Approximate values: calculated results with some random noise added.

The lowest energy found relative to the nearest pair (charge 0, 3.64 Å apart) that approximate r2SCAN meta-GGA assigns to the F-N pair (FO–NO) in C-type Sc2O3 is 0.29 eV.
Estimated segregation energy at the deepest site for Ir dissolved in Pd at 400 K (approximate r2SCAN meta-GGA): -0.31 eV.
The approximate r2SCAN+rVV10 with HSE06 band edges result for the electron barrier of the cubic NdHg(100)/tetragonal Ba2ZnN2(001) interface (remark: this method failed a lab check: a barrier's change between two metals on one substrate; 4f levels left out) is 0.07 eV.
Entry for O-vacancy-assisted migration of O-site N in rutile SnO2 (+1 charge state): approximate HSE06 hybrid DFT top of the highest hop in which the guest moves = 1.62 eV.
Using approximate PBE0, we find that the binding energy (positive if they attract) (Sr_Hf(-2) + Ti_Hf(-1) → Sr_Hf–Ti_Hf(-3)) for Sr on Hf's site next to Ti on Hf's site in monoclinic HfO2 (P21/c) is -0.38 eV.
The entry for F as an interstitial at the interface of Si0.5Ge0.5 on Si(111) (1.95×10¹⁴ per cm²) (remark: the alloy is an ordered stand-in) records the approximate r2SCAN meta-GGA segregation energy (from the interior of Si0.5Ge0.5) as about 0.0 eV.
With the approximate r2SCAN+rVV10 with HSE06 band edges functional, the conduction offset (film less substrate) for P-4m2 InGaSb2(100) [zincblende (110)] on P63/mmc WSe2(0001) works out to about -0.98 eV.
Turning to the vacancy-H pair (V_O–H_i) in α-quartz GeO2 (P3121, trigonal), the approximate HSE06 hybrid DFT binding energy (positive if they attract) (between neutral defects) amounts to 0.21 eV.
Modelling an Al0.3125Ga0.6875As0.625P0.375/Al0.375Ga0.625As0.1875P0.8125 heterostructure on a (001) In0.1875Ga0.8125P substrate with approximate HSE06+SOC, one finds that the electron barrier from the first layer into the second is about 0.10 eV.
For the As-vacancy pair (AsGa–VGa) in zinc-blende GaAs (remark: As_Ga–v_Ga can rearrange into a lower defect), the transition level above valence band (0/-1) expected from approximate HSE06 hybrid DFT is about -0.09 eV.
Next is Ge on (001) Si with B substitution for either Ge or Si at the interface (1.69×10¹⁴ per cm²), where approximate r2SCAN meta-GGA puts the segregation energy (from the interior of Si) at about -0.4 eV.
As for the S-Sc pair (SO–ScHf) in monoclinic HfO2 (P21/c, monoclinic) (remark: the host may rearrange around S_O–Sc_Hf(+7); S_O–Sc_Hf(+7) may not be converged; a level of S_O–Sc_Hf may be missing), the metastable transition level above valence band (+7/+6) with approximate r2SCAN meta-GGA comes out at 0.33 eV.
In the approximate r2SCAN meta-GGA description of Cl as an interstitial at the interface of Al0.5Ga0.5As on GaAs(001) (1.56×10¹⁴ per cm²), the segregation energy (from the interior of Al0.5Ga0.5As) is about -0.04 eV.
Turning to crystalline Hf3TiN4 on amorphous Al2O3 with 2 O/nm² between them (remark: a learned potential made the glass; doubtful), the approximate r2SCAN with HSE06 band edges hole barrier amounts to about 4.53 eV.
The table lists the approximate HSE06 hybrid DFT transition level below conduction band (+1/0) for the P-S pair (PSi–SSi) in diamond cubic Si as about -0.12 eV.
We report the approximate HSE06 hybrid DFT metastable transition level below conduction band (-3/-4) for C on Al's site next to Zn on Al's site in α-Al2O3 (R-3c) (remark: C_Al–Zn_Al(-3) has rearranged away from the named sites; the host may rearrange around C_Al–Zn_Al(-3)) as 1.65 eV.
Estimated valence offset (film less substrate) for a tetragonal AgAlSe2(110)/trigonal ZrSe2(0001) stack (approximate r2SCAN+rVV10 with HSE06 band edges): about -0.44 eV.
Approximate r2SCAN+rVV10 with HSE06 band edges | a bilayer with W0.25Mo0.75Te2 on top of MoSTe | electron barrier from the lower sheet into the upper | -0.39 eV
